Machine-learning estimates, not calculations

Compound	Functional	Remark	Work of separation [J/m²]
Pm-3m YbHg(100) on Cmcm Zr3AlN(021)	estimated r2SCAN+rVV10	-	2.5
cubic Pt(100) on a cubic CsCl(100) substrate	estimated r2SCAN+rVV10	this method failed a lab check: work of separation	0.8
tetragonal Sn(101) on a rhombohedral NiS(11-20) substrate	estimated r2SCAN+rVV10	-	1.1
Fd-3m LaNi2(110) on Cmcm Hf3AlN(010)	estimated r2SCAN+rVV10	-	3.6
NbC(110) covered by Bi(0001)	estimated r2SCAN+rVV10	this method has passed no lab check, and failed one on pairs that react	1.2
P-6m2 MoP(0001) on R-3c Ga2O3(0001)	estimated r2SCAN+rVV10	this method failed a lab check: work of separation	2.2
orthorhombic Nb2C(011) on a tetragonal NdOCl(001) substrate	estimated r2SCAN+rVV10	this method failed a lab check: work of separation	0.8
rhombohedral Sb(0001) on a cubic Mo(110) substrate	estimated r2SCAN+rVV10	-	1.9
orthorhombic NiSi(111) on a hexagonal Dy(0001) substrate	estimated r2SCAN+rVV10	-	3.6
hexagonal NiAs(10-11) on a cubic Pt(100) substrate	estimated r2SCAN+rVV10	-	3.4
tetragonal V8N(110) on a cubic VH2(110) substrate	estimated r2SCAN+rVV10	-	4.5
tetragonal V3B2(110) on a cubic VH2(111) substrate	estimated r2SCAN+rVV10	-	4.2